Output of a DFT surrogate for possibly hypothetical materials (not simulated directly).

cubic tungsten (Im-3m, cubic), dilute Pt dopant; ML-r2SCAN meta-GGA; heat of solution from its element 0.93 eV
trigonal Bi2CdO6 (P321, trigonal); ML-HSE06 hybrid DFT; estimated band gap 0.88 eV